Estimates, from a fitted model

Key facts about CsUP2O9
• ML-estimated volume per atom: 16.2 Å³